Approximate values from a learned model

| Compound | Space group | Case | Theory | Remark | Result |
|---|---|---|---|---|---|
| I4/mmm TaNi2(001) on Fm-3m LiH(100) | - | - | ML-r2SCAN+rVV10 with HSE06 band edges | this method failed a lab check | electron barrier 0.89 eV |
| ordered Ba₀.₆Ca₀.₄O | #166 | - | ML-r2SCAN | - | formation energy -2.86 eV/atom |
| Ba(AsF₆)₂ | #1 | Ge_As | ML-DD-RSH-CAM | further charges may be stable | transition level above valence band (0/-1) 5.38 eV |
| tetragonal TaO₂(100)/tetragonal CuInSe₂(110) contact | - | - | ML-r2SCAN+rVV10 with HSE06 band edges | this method failed a lab check | electron barrier -0.18 eV |